Values estimated by a neural network for real and hypothetical materials (not simulated directly).

| Formula | Space group | Functional | Remark | Result |
|---|---|---|---|---|
| Mg5ScSn2 | Immm | ML-r²SCAN | - | estimated energy band gap 0.00 eV |
| SrTa2V2O11 | P21/c, No. 14 | ML-r²SCAN | - | electron effective mass m* 1.37 mₑ |
| TlCaPS4 | P21/m, No. 11 | ML-DD-r2SCANH with spin-orbit coupling | - | estimated energy band gap 3.52 eV |
| ZnSe0.75Te0.25/GaAs on GaAs(110) | - | ML-HSE06 + spin-orbit coupling | this method failed a lab check | valence band step from GaAs to ZnSe0.75Te0.25 -0.48 eV |
| V2B3/GaN (000-1) contact | - | ML-r²SCAN | - | interfacial energy σ 2.25 J m⁻² |
| CsLa2SbTe2 | P-3m1 | ML-r2SCAN+rVV10 | - | electron effective mass m* 0.41 mₑ |
| 1L-BiOBr/ZrSiSe interface | - | ML-r2SCAN+rVV10 with HSE06 band edges | this method failed a lab check | electron Schottky barrier 0.06 eV |
| ThNi2Se3 bilayer | - | ML-r2SCAN+rVV10 | this method failed a lab check | interfacial work of separation 0.381 J m⁻² |